# Surrogate-model predictions for materials that may not exist

| crystal | space group | theory | Young modulus [GPa] |
|---|---|---|---|
| CdGeIrO6 | I4/m | ML-r2SCAN | 135 |
| Mg4Ru2CuSn | R-3m | ML-r2SCAN | 108 |
| Be2As2Te | P2221 | ML-r2SCAN | 123 |
| ScAgSn$_{2}$ | P4/mmm, No. 123 | ML-r2SCAN | 58 |
| LaCoC$_{3}$ | P$\bar{1}$, No. 2 | ML-r2SCAN | 151 |
| CuZr2Mo | P4/mmm | ML-r2SCAN | 102 |
| SrAgO$_{3}$ | P$\bar{1}$, No. 2 | ML-r²SCAN+U+rVV10 | 79 |
| MnSn$_{3}$Rh | R$\bar{3}$m, No. 166 | ML-r2SCAN | 101 |
| ScTa$_{3}$Ce$_{2}$N$_{6}$ | C2/m, No. 12 | ML-r2SCAN | 365 |
| Ca$_{14}$La$_{4}$Al$_{12}$O$_{35}$ | P2$_{1}$/c, No. 14 | ML-r2SCAN | 186 |
| Lu2TaC | Immm | ML-r²SCAN+D4 | 158 |
| YAg$_{3}$Zn$_{4}$ | P4/mmm, No. 123 | ML-r2SCAN | 53 |
| KCuTa2O6 | C2/c, No. 15 | ML-r2SCAN | 98 |
| Eu3ZrAl61V7 | P3m1 | ML-r2SCAN | 168 |
| IrCo$_{2}$Pd$_{3}$Pt$_{3}$ | Pmmm, No. 47 | ML-r2SCAN | 243 |
| Ir$_{2}$LaIn | I4/mmm, No. 139 | ML-r2SCAN | 115 |
| ZrAgZn | P$\bar{6}$m2, No. 187 | ML-r2SCAN | 118 |
| Na$_{2}$Gd$_{2}$ThSi$_{3}$O$_{12}$ | P2/c, No. 13 | ML-r2SCAN | 131 |
| Ba$_{2}$MnRuO$_{6}$ | I4/mmm, No. 139 | ML-r²SCAN+U | 203 |
| Hf$_{3}$Zr$_{2}$In | Amm2, No. 38 | ML-r2SCAN | 126 |
| LaTiTaO6 | P312 | ML-r2SCAN | 157 |
| Si$_{6}$RhIn$_{2}$ | P$\bar{6}$2m, No. 189 | ML-r2SCAN | 73 |
| BaTm$_{2}$Se$_{4}$ | Pnma, No. 62 | ML-r²SCAN+rVV10 | 82 |
| Er$_{2}$Au$_{2}$Pd | P4$_{2}$/mnm, No. 136 | ML-r2SCAN | 89 |